Every entry in this file is a machine-learned estimate of what the listed functional would return, not a calculated or measured result. Some random noise has been added.

With exchange and correlation described by ML-predicted HSE06, the stepwise interstitial binding energy for an extra Nb atom between lattice sites bound to a vacancy whose nearest neighbours include three Bi in Ge (Fd-3m) (remark: all defects neutral) is about 1.3 eV.
Within the ML-predicted HSE06 approximation, the trap binding energy (last interstitial only, all species neutral, positive if trapped) for interstitial Mo held at the vacancy-dopant cluster Te3V in silicon takes the value about 1.45 eV.
In ML-predicted HSE06, the neutral binding energy (referenced to the two isolated neutral defects, positive if pairing is favoured) associated with Ge containing substitutional Mn on the Ge site and the Ta interstitial as nearest neighbours is 2.8 eV.
For the pairing energy (isolated neutral defects minus neutral pair, positive if bound) of the nearest-neighbour pair of the C_i defect and Ru substituting for Ge in SiGe, ordered as zinc blende (the real alloy is random), ML-predicted HSE06 yields about 1.62 eV.
For the pairing energy (isolated neutral defects minus neutral pair, positive if bound) for the 1NN complex of Zn on a host lattice site with substitutional Cr on the Si site in silicon, the ML-predicted HSE06 value is 0.98 eV.
The value we adopt for the ML-predicted HSE06 interstitial binding energy (relative to the existing neutral cluster and a distant neutral interstitial, positive if bound) of the W interstitial attached to a single InV defect in germanium is 2.36 eV.
Turning to Mg on the Ge sublattice as a nearest neighbour of an interstitial Au atom in SiGe (F-43m), the ML-predicted HSE06 neutral complex binding energy amounts to about 2.8 eV.
The entry for the Pt-on-Si substitution and an empty Ge lattice site side by side in SiGe, ordered as zinc blende (the real alloy is random) (remark: all defects neutral) records the ML-predicted HSE06 pairwise binding energy as 2.29 eV.
ML-predicted HSE06 trapping energy (energy released when the neutral cluster binds one more neutral interstitial) for the complex formed when the Cl_i defect joins the dopant-decorated vacancy As3V in germanium: about 2.32 eV.
